Machine-learning estimates, not calculations

| Compound | Functional | Remark | Ideal work of separation [J/m^2] |
|---|---|---|---|
| P6322 Ni3N(10-11) on Immm K2PtS2(011) | estimated r2SCAN+rVV10 | this method failed a lab check: work of separation | 1.3 |
| P-3m1 MgCl₂(0001)/Fm-3m Rb₂O(111) interface | estimated r2SCAN+rVV10 | - | 0.2 |
| Cmcm TaB(111)/Cmc2₁ Y₃GaO₆(110) interface | estimated r2SCAN+rVV10 | this method failed a lab check: work of separation | 1.8 |
| P-6m2 WC(10-11)/Pm-3m YPd₃(111) interface | estimated r2SCAN+rVV10 | - | 3.4 |
| P6₃/mmc MnTe(10-12)/Pnma BaBr₂(001) interface | estimated r2SCAN+rVV10 | - | 0.5 |
| Pm-3m CoGa(111)/R-3m RbSmO₂(0001) interface | estimated r2SCAN+rVV10 | this method failed a lab check: work of separation | 0.6 |
| I4/mmm MoSi₂(101)/P-42m AgIn₅Se₈(001) interface | estimated r2SCAN+rVV10 | this method failed a lab check: work of separation | 0.7 |
| P4/nmm CaHI(001)/I4/mmm Ca₄As₂O(101) interface | estimated r2SCAN+rVV10 | - | 0.3 |
| Fd-3m Ge(111)/Fm-3m CdF₂(111) interface | estimated r2SCAN+rVV10 | - | 0.5 |
| Fm-3m Pd(111)/Pnma AlO₂H(100) interface | estimated r2SCAN+rVV10 | this method failed a lab check: work of separation | 0.6 |
| P6₃/mmc Co(0001)/P-42₁m BaTe₃(101) interface | estimated r2SCAN+rVV10 | this method failed a lab check: work of separation | 1.7 |
| P4/nmm ZrSiSe(001)/Fm-3m Au(111) interface | estimated r2SCAN+rVV10 | - | 0.7 |
| K(110) on Nb2O5(110) (B-type pentoxide structure) | estimated r2SCAN+rVV10 | this method failed a lab check: a work of adhesion's change between two substrates | 1.4 |
| Ccce AuSn₄(010)/I4/mmm Ba₂PbO₄(001) interface | estimated r2SCAN+rVV10 | this method failed a lab check: work of separation | 0.8 |
| P6/mmm CoSn(20-21) on Fddd TiGe2(111) | estimated r2SCAN+rVV10 | - | 2.7 |
| Fm-3m Au(100) on Cmcm YGe(111) | estimated r2SCAN+rVV10 | - | 2.4 |